RbLiRuF6 (P312) by ML-r2SCAN meta-GGA -> energy difference from the first conduction band to the next with the same spin 0.00 eV
Mg4MnCd7Se12 (P4mm), dysprosium interstitial, defect formation energy minimized over growth conditions by ML-r²SCAN+rVV10 with HSE06 band edges (remark: further charges may be stable) -> formation energy (charge 0, Fermi level at VBM) 2.96 eV
CaRhPtGa5 (Imm2) by ML-r2SCAN meta-GGA -> −ε1/ε2 at 633 nm 0.38
Ba2Ag2Zn3 (R-3m) by ML-r2SCAN meta-GGA -> D(EF) 0.601 per eV per atom
Mg3GeIr3Ru3 (P21/m) by ML-r2SCAN meta-GGA -> average interband ε₂ between 800 and 2500 nm 39.3
Ni2IrPdAs2 (P4mm) by ML-r2SCAN meta-GGA -> volume per atom 13.8 Å3/atom
Hf2Cu7C5S (Pmmn) by ML-r2SCAN meta-GGA -> minimum unscreened plasma energy over polarizations 1.28 eV
KBiSnTe3 (P3m1) by ML-r2SCAN meta-GGA -> r²SCAN bandgap excluding SOC 1.03 eV
Bi4MgS8 (P-1) by ML-r2SCAN meta-GGA -> rate of change of the band gap with pressure -31 meV/GPa
LaMnRuPd2 (I-4m2) by ML-r2SCAN meta-GGA -> energy of the lowest non-ferromagnetic order relative to the ferromagnetic state -43 meV per magnetic atom
CsNaFe2Cl8 (C2/m) by ML-r²SCAN+U+rVV10 -> m*_DOS (electrons) 21.8 m0
CuYbP2Te6 (P-1) by ML-r2SCAN meta-GGA -> transport spin polarisation -22 %
Ce2Ni7Si4 (Pmn21) by ML-r2SCAN meta-GGA -> interband part of Im ε(ω) at a photon energy of 1 eV 42.2
K2ScBr6 (R-3) by ML-r²SCAN+U+rVV10 -> net magnetic moment μ 0.048 Bohr magnetons per atom
Ca4SnC2Te (P-6m2) by ML-r2SCAN meta-GGA -> ε2 at 633 nm 6.9
La3AgSiSe7 (P63) by ML-r2SCAN meta-GGA -> (e31,f²/ε)_max 1.89 GPa